Machine-learning estimates, not calculations

We ran surrogate HSE06 on a single In atom replacing Si next to Y substituting for Si in 3C-SiC (F-43m) (remark: shallow levels aren't counted) and found that its +1/0 level, VBM-referenced is 0.03 eV.
We ran ML-predicted HSE06 on Be substituting for Hf next to a Co interstitial in monoclinic HfO2 (P21/c) (remark: shallow levels aren't counted) and found that its energy of the +1/0 transition above the valence band top is 1.95 eV.
We ran estimated HSE06 on Mo in place of one Al atom paired with substitutional Si on the Al sublattice in α-Al2O3 (remark: shallow levels aren't counted) and found that its -2/-3 charge-state transition energy above the VBM is 7.79 eV.
We ran ML-HSE06 on F on the O sublattice next to the Li-on-Zr substitution in monoclinic ZrO2 (P21/c) (remark: shallow levels aren't counted) and found that its +1/0 level relative to the VBM is 0.84 eV.
We ran ML-predicted HSE06 on a nearest-neighbor pair of an extra, interstitial oxygen atom and fluorine replacing an oxygen atom in α-quartz SiO2 (P3221) (remark: shallow levels aren't counted) and found that its transition level above valence band (0/-1) is 2.4 eV.
We ran surrogate HSE06 on As on In's site next to La on In's site in zinc-blende InP (remark: shallow levels aren't counted) and found that its transition level above valence band (+1/0) is 0.83 eV.
We ran ML-HSE06 on the C_i-O_i pair in C (Fd-3m) (remark: shallow levels aren't counted) and found that its 0/-1 level, VBM-referenced is 3.89 eV.